Cd4B3H4O6F (P21/c, no. 14)
functional: ML-r²SCAN+rVV10
shear modulus: 18.9 GPa

HfCuZn11 (C2/m, no. 12)
functional: ML-DFT-r2SCAN
shear modulus: 66 GPa

C16H12FeO2Se (P-1, no. 2)
functional: ML-r²SCAN+rVV10
shear modulus: 5.4 GPa

Ba2PtYZn6 (R-3m, no. 166)
functional: ML-DFT-r2SCAN
shear modulus: 17.5 GPa